Predictions of a model fitted to DFT for real and hypothetical materials (not first-principles results)

Calculations on the (10-11) face of Sn2NiZn3 (space group R-3m, No. 166) with ML-RPBE yield a *HCOO adsorption energy ΔE from RPBE of -0.9 eV.
With an ML model of the study of adsorption in HSE06 (starting from r²SCAN's structures), we obtain for the (001) face of Te5TlSe (space group P4/mmm, No. 123) an energy of oxygen adsorption with the Heyd–Scuseria–Ernzerhof (HSE06) functional of 1.9 eV.
With ML-RPBE, we obtain for the (100) face of VTaO3 (space group Pm-3m, No. 221) a DFT (RPBE) adsorption energy for H* of -0.4 eV.
Calculations on the (010) surface of ErPdGe (space group Pmmn) with ML-RPBE yield a DFT (RPBE) adsorption energy for N* of -0.6 eV.
Calculations on the (100) surface of Sr3Cu3Al2 (space group Cmcm) with an ML model of the study of adsorption in HSE06+D4 (starting from r²SCAN's structures) yield a HCOO adsorption energy (HSE06+D4) of -3.6 eV.
With ML-RPBE, we obtain for the (10-12) face of Ta2S (space group P63/mmc, No. 194) a *CO adsorption energy ΔE from RPBE of -2.3 eV.
With an ML model of the study of adsorption in HSE06+D4 (starting from r²SCAN+rVV10's structures), we obtain for the (010) face of Pd4CuSb (space group Cmmm, No. 65) a ΔE_ads of O (HSE06-D4) of 2.1 eV.
With an ML model of the study of adsorption in HSE06+D4 (starting from r²SCAN's structures), we obtain for the (211) face of Mn4Rh9Al3 (space group Pm-3m, No. 221) a ΔE_ads of Cl (HSE06-D4) of -1.9 eV.